Estimated by a model fitted to DFT

Pm-3m HoHg(100) on P-421c Pd4Se(001) | surrogate r2SCAN+rVV10 | ideal work of separation 4.35 J m-2
Cmcm VB (010)/P63mc BeO (11-20) | surrogate r2SCAN+rVV10 (remark: this method failed a lab check: work of separation) | ideal work of separation 1.2 J m-2
P63/mmc Ta2AlC (0001)/F-43m CdSe (110) | surrogate r2SCAN+rVV10 (remark: this method failed a lab check: work of separation) | ideal work of separation 2.28 J m-2
P4132 Nb3Al2C (100)/I4/mcm Nb5Si3 (100) | surrogate r2SCAN+rVV10 | ideal work of separation 4.05 J m-2
Fm-3m Pb (100)/Cmcm Nb2B3 (010) | surrogate r2SCAN+rVV10 | ideal work of separation 2.44 J m-2
Pm-3n V3Si(100) on I41/amd Mo2N(001) | surrogate r2SCAN+rVV10 | ideal work of separation 3.92 J m-2
Fm-3m Co2MnGa (100)/P-3m1 CaCd2P2 (10-11) | surrogate r2SCAN+rVV10 (remark: this method failed a lab check: work of separation) | ideal work of separation 2.11 J m-2
I4/mcm RbN3 (101)/P42/mnm SnO2 (100) | surrogate r2SCAN+rVV10 | ideal work of separation 0.68 J m-2
Ti(0001) on La2SiO5(−101) (X1 oxyorthosilicate structure) | surrogate r2SCAN+rVV10 (remark: this method failed a lab check: a work of adhesion's change between two substrates) | ideal work of separation 1.74 J m-2
Pbcn MgNb2O6 (100)/Imma MgB7 (001) | surrogate r2SCAN+rVV10 | ideal work of separation 1.55 J m-2
Sr(001) on BN(0001) (layered boron nitride structure) | surrogate r2SCAN+rVV10 (remark: this method failed its lab check) | ideal work of separation 0.26 J m-2
Fddd TiGe2 (001)/P21212 Pd7Se4 (010) | surrogate r2SCAN+rVV10 | ideal work of separation 2.56 J m-2
R-3m Bi (01-12)/Cmce Ga (111) | surrogate r2SCAN+rVV10 | ideal work of separation 0.99 J m-2
Pm-3m MgAu (110)/P213 RuSi (100) | surrogate r2SCAN+rVV10 (remark: this method failed a lab check: work of separation) | ideal work of separation 2.52 J m-2
Fm-3m Co2FeAl (110)/R3c BiFeO3 (11-20) | surrogate r2SCAN+rVV10 (remark: this method failed a lab check: work of separation) | ideal work of separation 1.84 J m-2
R-3m KYS2 (0001)/R-3m NaYS2 (0001) | surrogate r2SCAN+rVV10 | ideal work of separation 1.39 J m-2
Pm-3m PrMg(111) on Cmcm YGe(111) | surrogate r2SCAN+rVV10 | ideal work of separation 1.84 J m-2
Fm-3m Fe3Al (111)/F-43m BAs (111)B | surrogate r2SCAN+rVV10 (remark: this method failed a lab check: work of separation) | ideal work of separation 3.31 J m-2
I4/mcm Nb5Ge3 (110)/P63/mmc TaS2 (0001) | surrogate r2SCAN+rVV10 | ideal work of separation 2.05 J m-2
I4/m Nb5Te4 (110)/Pnma LaAsTe (001) | surrogate r2SCAN+rVV10 (remark: this method failed a lab check: work of separation) | ideal work of separation 0.63 J m-2
Pb (111) on MoN-ended δ-MoN-type MoN (11−20) | surrogate r2SCAN+rVV10 (remark: this method has passed no lab check, and failed one on pairs that react) | ideal work of separation 1.73 J m-2
P6/mmm YB2(11-20) on Im-3m Fe(110) | surrogate r2SCAN+rVV10 | ideal work of separation 3.4 J m-2
Pnma LaRhO3(110) on Cm ScAl3N4(010) [wurtzite (11-20)] | surrogate r2SCAN+rVV10 | ideal work of separation 2.12 J m-2
Fm-3m ThGe (100)/P-6m2 TaN (10-11) | surrogate r2SCAN+rVV10 | ideal work of separation 2.87 J m-2
C2/c BiVO4 (110)/I41/a CaWO4 (101) | surrogate r2SCAN+rVV10 | ideal work of separation 1.45 J m-2
Fm-3m Ac (100)/P4/mmm BaNb7O9 (001) | surrogate r2SCAN+rVV10 | ideal work of separation 2.58 J m-2
F-43m InAs (111)A/P-3c1 Mg4Ta2O9 (0001) | surrogate r2SCAN+rVV10 | ideal work of separation 0.65 J m-2
P63/mmc NbSe2 (0001)/P-3m1 PdTe2 (0001) | surrogate r2SCAN+rVV10 | ideal work of separation 0.43 J m-2
R-3m HgIn (11-20)/I41md NbP (001) | surrogate r2SCAN+rVV10 | ideal work of separation 2.7 J m-2
P6/mmm FeSn (0001)/P63/mmc Ti2GaC (0001) | surrogate r2SCAN+rVV10 | ideal work of separation 4.3 J m-2
Im-3m W(100) on P21/m ZrTe3(10-1) | surrogate r2SCAN+rVV10 | ideal work of separation 2.87 J m-2
Pbca HfO2 (010)/P21/c La2SiO5 (100) | surrogate r2SCAN+rVV10 | ideal work of separation 1.87 J m-2